Properties predicted by machine learning for possibly hypothetical materials (not simulated directly)

With ML-r²SCAN+rVV10, we obtain for bilayer YGe3 (remark: this method failed a lab check) an interlayer separation energy of 0.392 J m-2.